These calculated values have been blurred a little, so none is exact

Q: What does approximate DFT-HSE06 give for the In-Cu pair (In(Hf)–Cu(i)) in monoclinic hafnium oxide (P21/c) (remark: the host may rearrange around In_Hf–Cu_i(-2))?
A: The transition level (0/2−) below Ec is 0.82 eV.

Task: estimate the approximate DFT-HSE06 result for the Ca-vacancy pair (Ca(Al)–Va(O)) in alpha-alumina.
Answer: binding energy of the complex for Fermi energy at the valence band edge (positive means attraction) 0.83 eV

Task: estimate the approximate DFT-HSE06 result for O on C's site next to a vacancy of C in C (Fd-3m).
Answer: binding energy of the complex for (O(C)–Va(C))[0] from O(C)[0] + Va(C)[0] (positive means attraction) 5.12 eV

Q: What does approximate DFT-HSE06 give for interstitial Pt (Pt(i)) diffusion in ordered Hf0.5Zr0.5O2 (Pc) (ordered ferroelectric, neutral)?
A: The energy barrier for migration along [1 0 0] is 1.03 eV.

Q: What does approximate DFT-HSE06 give for a vacancy of O next to interstitial H in β-Ga2O3 (C2/m) (remark: the atom fills the vacancy; at or just beyond a band edge in HSE06)?
A: The transition level (+/−) above Ev is 4.45 eV.

Task: estimate the approximate DFT-HSE06 result for the O-P pair (O(C)–P(Si)) in 4H-silicon carbide.
Answer: triple donor level (3+/2+) above Ev -0.44 eV

Q: What does approximate DFT-HSE06 give for Ca on Zr's site next to Ta on Zr's site in monoclinic ZrO2 (P21/c)?
A: The binding energy of the complex for Fermi energy at mid-gap (positive means attraction) is 0.7 eV.

Task: estimate the approximate DFT-HSE06 result for the Al-Au pair (Al(Si)–Au(Si)) in silicon (Si).
Answer: binding energy of the complex for (Al(Si)–Au(Si))[2−] from Al(Si)[−] + Au(Si)[−] (positive means attraction) 0.47 eV